Machine-learning estimates, not calculations

ML-estimated r2SCAN+rVV10 run on P63/mmc Hf(10-11)/Fm-3m LaSe(100) finished: work of separation = 1.7 J/m²
ML-estimated r2SCAN+rVV10 run on I4/mmm NbPd3(112)/P-3m1 Ba5Ta4O15(0001) (remark: this method failed a lab check: work of separation) finished: work of separation = 1.2 J/m²
ML-estimated r2SCAN+rVV10 run on Fm-3m CdO(100) on P63mc CdS(11-20) finished: work of separation = 0.5 J/m²
ML-estimated r2SCAN+rVV10 run on P63/mmc Zr2InN(0001)/R-3m Ba2NF(10-14) (remark: this method failed a lab check: work of separation) finished: work of separation = 1.6 J/m²
ML-estimated r2SCAN+rVV10 run on Fm-3m NaF(100) on I-42m Cu2CdSnTe4(001) finished: work of separation = 0.3 J/m²
ML-estimated r2SCAN+rVV10 run on P63mc AlN(0001)A on Pnma GdAlO3(110) finished: work of separation = 2.6 J/m²
ML-estimated r2SCAN+rVV10 run on P-3m1 TiSe2(0001)/P6/mmm MgB2(0001) finished: work of separation = 1.4 J/m²
ML-estimated r2SCAN+rVV10 run on P-3m1 PtTe2(0001)/Im-3m Cr(111) finished: work of separation = 2.6 J/m²